Surrogate-model predictions

[ML-HSE06] 2H-WS2 (P63/mmc), nickel in place of one tungsten atom paired with a vacant tungsten site (remark: shallow levels aren't counted): distance of the 0/-1 level below the conduction band = 1.23 eV
[ML-predicted HSE06] 4H-SiC, Si_C-Cu_i complex (remark: shallow levels aren't counted): +2/+1 level below the conduction band minimum = 3.09 eV
[ML-estimated HSE06] HfSiO4 (I41/amd), complex of a single Cu interstitial and Sr on the Si sublattice at nearest-neighbour separation (remark: shallow levels aren't counted): -1/-3 thermodynamic level below the CBM = 0.76 eV
[ML-HSE06] w-AlN, Nb on Al's site next to interstitial N (remark: shallow levels aren't counted): E_C − ε(0/-1) = 1.81 eV
[ML-HSE06] bulk hexagonal BN, Sn on the B sublattice next to substitutional La on the B site (remark: shallow levels aren't counted): transition level below conduction band (+2/+1) = 4.78 eV
[ML-HSE06] rutile GeO2, N on O's site next to interstitial K (remark: shallow levels aren't counted): CBM-referenced depth of ε(+1/0) = 2.08 eV
[surrogate HSE06] hexagonal La2O3 (P-3m1), first-neighbour pair formed by C substituting for La and Fe at a site normally held by La (remark: shallow levels aren't counted): E_C − ε(+2/+1) = 4.29 eV
[estimated HSE06] zinc-blende ZnS, Li interstitial paired with Zn substituting for S at nearest-neighbour distance (remark: shallow levels aren't counted): transition level below conduction band (+5/+3) = 3.32 eV